Machine-learning estimates, not calculations

With ML-estimated HSE06, we obtain for Fe at a site normally held by Hf in the first coordination shell of N on the O sublattice in monoclinic HfO2 a binding energy (positive if they attract) (Fe_Hf(-1) + N_O(+2) → Fe_Hf–N_O(+1)) of 1.47 eV.

With estimated HSE06, we obtain for S on C's site next to Y on C's site in 3C-SiC (F-43m) a binding energy (positive if they attract) (between neutral defects) of 1.49 eV.

Calculations on the nearest-neighbour pair of the P_Si substitutional defect and one H atom in an interstitial position in c-Si with ML-HSE06 yield an energy gain upon P_Si(+1) + H_i(+1) → P_Si–H_i(+2) of -0.48 eV.

Calculations on a complex of niobium replacing an aluminum atom and substitutional sulfur on the oxygen sublattice in alpha-Al2O3 (R-3c) with ML-estimated HSE06 yield a binding energy of the complex formed via Nb_Al(-1) + S_O(0) → Nb_Al–S_O(-1) of 0.68 eV.

With ML-HSE06, we obtain for Sr in place of one Ga atom beside substitutional B on the Ga sublattice in hexagonal GaN a binding energy for all-neutral constituents of 1.02 eV.